Estimates, from a fitted model

Columns: ML-estimated band gap [electron volts]; ML-estimated volume per atom [Å³]; ML-estimated bulk modulus [GPa]; ML-estimated thermal conductivity [W/(m K)]
CoGe3H9C6 = 3.42 11.29 16 2.47
CaSiTeO6 = 5.06 11.88 120 6.4
NiI1.88Br0.12 = 2.03 29.5 19 1.78
Dy3Tm0.4Al0.1SiS7 = 2.51 21.1 77 1.10
ZnH1.7Cl0.3C2BrN3 (P21/c) = 4.50 15.22 15 1.36
LiHgPSe4 (I-4) = 2.15 24.7 30 0.91
Al1.97Fe0.03NiO4 = 3.31 9.45 210 8.7
Mg2GeS4 = 3.15 20.5 56 2.12